Predictions of a model fitted to DFT for possibly hypothetical materials

Calculations on the βII-lithium zinc orthosilicate (0 1 0) surface with ML-DFT-r2SCAN yield an E_vac − E_VBM of 6.1 eV.
With ML-r²SCAN+U, we obtain for Rb2Fe2Br7 (rubidium iron bromide) (space group P1) (evaluated at temperature T = 300 K) a κ_lat without phonon-isotope scattering of 0.26 W/m-K.
With ML-DFT-r2SCAN, we obtain for barium aluminum silicate (space group P-1) an optical permittivity ε_opt of 2.5.
Calculations on ScSe on 3C-SiC(001) with ML-DFT-r2SCAN yield an interfacial energy γ of 1.6 J/m².
With ML-r²SCAN with HSE06 band edges, we obtain for a sulfur-on-fluorine substitution (S_{F}) in barium zinc fluoride (space group Cmc21) (remark: further charges may be stable) an ε(+/0) − Ev of 2.3 eV.
Calculations on a-Si-Sc-O-N (cation ratio Si:Sc = 83:17, N/(N+O) = 0.11) with ML-DFT-HSE06 (remark: a learned potential made the glass) yield a predicted Eg including tail states of 4.8 eV.
With ML-DFT-r2SCAN, we obtain for Y3Nb10PtN9 (yttrium niobium platinum nitride) (space group P213) a predicted band gap of 0.0 eV.
Calculations on the Br1 Cs2 H1 O1 (0 0 1) surface (space group P21/m) (from the bulk band edges) with ML-DFT-HSE06 yield an E_vac − E_VBM of 5.6 eV.
With ML-r²SCAN with HSE06 band edges, we obtain for MnPt3 on a GaN(0001) substrate (remark: this method failed a lab check) a Schottky barrier to the conduction band of 1.6 eV.
Calculations on a Re3Ga gate on amorphous Al2O3 with ML-DFT-r2SCAN (remark: a learned potential made the glass; this method failed a lab check) yield a Φm,eff of 4.2 eV.
Calculations on Ga1 Pb12 S7 Se15 Sn6 (space group P-1) with ML-DFT-HSE06 yield a predicted band gap of 0.0 eV.
With ML-HSE06 + spin-orbit coupling, we obtain for In0.8125Ga0.1875As0.5625P0.4375/In0.125Al0.875As0.5625Sb0.4375 on InP(001) (remark: this method failed a lab check) a conduction band discontinuity ΔEc (positive if higher in In0.125Al0.875As0.5625Sb0.4375) of 0.9 eV.
Calculations on vacancy-mediated barium self-diffusion in Ba1 Ge2 N2 Se2 (space group Pbcn) (ion charge: 2, path: the easiest) with ML-HSE06 on a learned potential's paths yield an activation energy for migration of 0.9 eV.
With ML-DFT-r2SCAN, we obtain for the Sc-Zn-Ga-Cu compound ScZnGaCu (space group P31m) a free-carrier plasma frequency of 4.4 eV.
Calculations on a HoAuSn(110)/GaAs(100) stack with ML-r²SCAN+rVV10 (remark: this method failed a lab check) yield a work of separation W_sep of 1.6 J/m².
With ML-DFT-r2SCAN, we obtain for O6 Si1 Te1 Zn1 (space group P-31c) an electron effective mass of 0.4 m₀.
Calculations on an aluminum-on-zinc substitution (Al_{Zn}) in ordered Mg0.25Zn0.75Se (space group I-42m) with ML-r²SCAN with HSE06 band edges (remark: further charges may be stable) yield an ε(+/0) − Ev of 2.7 eV.
Calculations on a neutral tin monovacancy (V_{Sn}) in Hg1 Li2 S1 Sn1 Te3 (space group Cm) (at the Sn-rich extreme) with ML-r²SCAN+rVV10 yield an energy of formation of 2.5 eV.
With ML-r²SCAN+rVV10 with HSE06 band edges, we obtain for Pnma Sr2Si(001) on Pa-3 MgSe2(100) a valence band discontinuity ΔEv (positive if higher in Sr2Si) of 1.3 eV.
Calculations on Sc2WO6 (scandium tungsten oxide) (space group P321) with ML-DFT-r2SCAN yield an optical permittivity ε_opt of 4.9.
With ML-HSE06 + spin-orbit coupling, we obtain for the Al0.0625Ga0.9375As0.1875Sb0.8125/Cd0.0625Mg0.9375S0.6875Se0.3125 heterojunction (substrate: In0.75Al0.25As(001)) (remark: this method failed a lab check) a valence band discontinuity ΔEv (positive if higher in Al0.0625Ga0.9375As0.1875Sb0.8125) of 2.4 eV.
With an ML model of a learned potential, we obtain for a-Si-Sr-Ta-O-N (cation ratio Si:Sr:Ta = 54:29:17, N/(N+O) = 0.11) a specific mass of 4.1 g/cm^3.
Calculations on Ce3In2Te8 (cerium indium telluride) (space group P21/m) with ML-r²SCAN+rVV10 yield a heat of formation of -1.1 eV/atom.
Calculations on amorphous tantalum barium zirconium oxide (Ba/(Ta+Ba+Zr) = 0.12, Zr/(Ta+Ba+Zr) = 0.09) with ML-DFT-r2SCAN (remark: a learned potential made the glass) yield a low-frequency dielectric constant of 19.
With ML-r²SCAN+rVV10, we obtain for a dilute Pd solute in Sb (space group R-3m) an impurity solution energy relative to its pure element of 0.1 eV.
With ML-DFT-r2SCAN, we obtain for WMo2Fe3Ge3 (tungsten molybdenum iron germanide) (space group P3m1) a heat of formation of 0.0 eV/atom.
With ML-DFT-r2SCAN, we obtain for ZnInCrSe4 (zinc indium chromium selenide) (space group P63mc) an electron effective mass of 0.5 m₀.
Calculations on a-Ga–Te–Se (33 at.% Ga, 30 at.% Te and 37 at.% Se) with ML-r²SCAN+rVV10 (remark: a learned potential made the glass) yield a formation energy per atom of -0.4 eV/atom.
Calculations on a film of Mo2C(101) on CuAlSe2(110) with ML-r²SCAN+rVV10 with HSE06 band edges (remark: this method failed a lab check) yield a Schottky barrier to the conduction band of 1.1 eV.
Calculations on Cd2SiO4 (space group Pnma) with ML-r²SCAN+rVV10 yield an average LTC at 300 K excluding isotope scattering, from r2SCAN Boltzmann transport calculations of 5 W/m-K.
With ML-DD-RSH-CAM with spin-orbit coupling, we obtain for NO2F (space group R-3c) a predicted band gap of 10.1 eV.
Calculations on Au9 Ni3 Pt2 Te13 Y9 (space group P4/mmm) with ML-DFT-r2SCAN yield a free-carrier plasma frequency of 2.2 eV.